# Values estimated by a neural network for possibly hypothetical materials

At the ML-DFT (r2SCAN) level, amorphous B-Si-Ca-Y-O-N (cation ratio B:Si:Ca:Y = 41:37:14:8, N/(N+O) = 0.79) (remark: a learned potential made the glass) shows a low-frequency dielectric constant of 9.5.

At the ML-DFT (r2SCAN) level, amorphous SiSrScOx (Si:Sr:Sc = 70:26:4) (remark: a learned potential made the glass) shows a formation energy of -3.07 eV/atom.

According to ML-r2SCAN+rVV10 with HSE06 band edges, a cubic PbTiO3(100)/RbTmS2(10-14) junction (remark: 4f levels left out) has a VBO (PbTiO3 − RbTmS2) of -1.07 eV.

At the ML-r2SCAN with HSE06 band edges level, a Sb-for-Sn substitution (SbSn) in Tl4SnSe3O in P-1 (remark: further charges may be stable) shows a (0/-) level relative to the valence band maximum of 1.08 eV.

According to ML-r2SCAN+rVV10, CrAgAs2Se6 in bilayer form (remark: this method failed a lab check) has a W_sep of 0.298 J/m².

At the ML-r2SCAN with HSE06's shift level, amorphous TaZrHfOx (Ta:Zr:Hf = 74:19:7) (remark: a learned potential made the glass; this method failed a lab check) shows a predicted Tauc optical gap of 4.71 eV.

According to ML-r2SCAN with HSE06 band edges, TiSi on a ZnO(0001) substrate (remark: this method failed a lab check) has an n-type Schottky barrier height of -0.80 eV.

At the ML-DFT (r2SCAN) level, BaMgH3Br in Cmcm shows a conduction-band effective mass of 0.56 m_e.

At the ML-r2SCAN with HSE06's shift level, amorphous Ag–Sb–Se (7 at.% Ag, 55 at.% Sb and 38 at.% Se) (remark: a learned potential made the glass; this method failed a lab check) shows a predicted Tauc optical gap of 0.47 eV.

At the ML-DFT (r2SCAN) level, RbTlIn2TeSe3 in P2 shows an electronic dielectric permittivity ε_el (r2SCAN meta-GGA) of 6.49.

At the ML-r2SCAN+rVV10 level, ZnSnSiO5(121) in Pnnm shows a valence band maximum below the vacuum level of 7.22 eV.

At the ML-r2SCAN+rVV10, quasi-harmonic to first order level, Sc4CoNi3Ag3Bi7 in I-4m2 shows a direction-averaged linear expansion coefficient α_L(300 K) computed with the r2SCAN functional of 13.2 ×10⁻⁶ K⁻¹.

According to ML-r2SCAN+rVV10 with HSE06 band edges, ML antimonene contacted by Mo(110) (remark: this method failed a lab check) has an n-type Schottky barrier height of 0.83 eV.

At the ML model of an optimally tuned hybrid with spin-orbit coupling level, PtGa3 in P-4m2 shows a predicted band gap of 0.31 eV.

According to ML-DFT (r2SCAN), a neutral Li vacancy defect (VLi) in LiTa3O8 in P21/c (Li-rich) has an E_form of 6.03 eV.

At the ML-r2SCAN+rVV10 level, Cu(111) on TiSi-ended Ti5Si3(10−11) (Mn5Si3 structure) (remark: this method failed a lab check) shows an ideal work of separation of 3.13 J/m².

According to ML-DFT (r2SCAN), Ag3AsS4 in I-42m (remark: without LO-TO splitting) has a highest phonon wavenumber at q = 0 (without LO–TO splitting) of 363 cm-1.

At the ML-r2SCAN+rVV10 level, P-3m1 ZrS2(0001) on Fdd2 TiP2S6(110) (remark: this method failed a lab check) shows an ideal work of separation of 0.14 J/m².

According to ML-r2SCAN+rVV10, amorphous Hf-Mg-Si-Ge-O-N (cation ratio Hf:Mg:Si:Ge = 66:15:14:5, N/(N+O) = 0.25) (remark: a learned potential made the glass) has a Young's modulus E of 144 GPa.

According to ML-DFT (r2SCAN), CuS on an AlGaN2(000-1) substrate has a specific interface energy γ_i of 1.67 J/m².

According to ML-r2SCAN+rVV10 with HSE06 band edges, the Mo5Si3(110)/InAs(110) interface (remark: this method failed a lab check) has an n-type Schottky barrier height of -0.43 eV.

At the ML-r2SCAN with HSE06's shift level, amorphous TiYAlOx (Ti:Y:Al = 61:24:15) (remark: a learned potential made the glass; this method failed a lab check) shows a predicted Tauc optical gap of 4.25 eV.

At the ML model of a dielectric-dependent hybrid+SOC level, the junction between β-Al0.25In0.5Ga1.25O3 and β-Al1.25In0.5Ga0.25O3, strained to β-Ga2O3 (001) (remark: this method failed a lab check) shows a VBO (β-Al0.25In0.5Ga1.25O3 − β-Al1.25In0.5Ga0.25O3) of 0.31 eV.

At the ML model of a learned potential level, amorphous Si-Al-Ta-O-N (cation ratio Si:Al:Ta = 59:23:18, N/(N+O) = 0.15) shows a density of 3.47 g/cc.

According to ML-r2SCAN with HSE06 band edges, a Li-for-Zn substitution (LiZn) in ZnS in R3m (in the growth limit that most favours this defect) (remark: further charges may be stable) has a formation energy for E_F in the middle of the band gap of -0.21 eV.

According to ML-DFT (r2SCAN), Ca2Cu4Si3Au3 in Cmcm has a formation energy of -0.38 eV/atom.

At the ML-r2SCAN, quasi-harmonic to first order level, Ca3LaZn8Pd3Rh2 in P-3m1 shows a direction-averaged linear expansion coefficient α_L(300 K) computed with the r2SCAN functional of 15.3 ×10⁻⁶ K⁻¹.

At the ML-DFT (r2SCAN) level, SiO2/HfO2 (amorphous, oxide dipole layer with B/Dy = 75/25) (remark: a learned potential made the glass; this method failed a lab check; the HfO2 is largely crystalline) shows a V_t shift of -0.230 V.

At the ML-DFT (r2SCAN) level, a single phosphorus impurity atom in fcc Ru shows an enthalpy of dissolution of the solute from its elemental form of 0.07 eV.

At the ML-DFT (r2SCAN) level, TiBeGa in P63/mmc shows an electron-phonon resistivity at 300 K of 19.9 μΩ·cm.

At the ML-r2SCAN+rVV10 level, Pd(001) on TiSi2(001) (C49 structure) (remark: this method failed a lab check) shows an ideal work of separation of 4.74 J/m².

At the ML-HSE06+SOC level, In0.3125Ga0.6875As0.9375P0.0625/In0.3125Ga0.6875P on Al0.6875Ga0.3125P(001) (remark: this method failed a lab check) shows a CBO (In0.3125Ga0.6875P − In0.3125Ga0.6875As0.9375P0.0625) of 0.35 eV.